A fitted model's guesses

When YBi2MnO6 [P-1] is calculated with ML-r2SCAN+U and HSE06, the low-frequency dielectric constant is 36.
When Ba2BiV3O11 [P21/c] is calculated with ML-r2SCAN+U, with HSE06's ε∞, the low-frequency dielectric constant is 18.
When Ti2InCoF12 [Pnma] is calculated with ML-r2SCAN+U and HSE06, the low-frequency dielectric constant is 11.
When KPdO2N5 [P21/c] is calculated with ML-r2SCAN meta-GGA, the low-frequency dielectric constant is 5.5.
When BiScTe3 [P21/m] is calculated with ML-r2SCAN and r2SCAN+rVV10, the low-frequency dielectric constant is 29.
We ran ML-r2SCAN and HSE06 on Cu3Be2O5 [C2] and found that its low-frequency dielectric constant is 9.
We ran ML-r2SCAN meta-GGA on Ag2Nb4O7(SeO3)4 [P-1] and found that its low-frequency dielectric constant is 25.
We ran ML-r2SCAN and r2SCAN+rVV10 on ordered Mg0.5Cd0.5O [Cm] and found that its low-frequency dielectric constant is 8.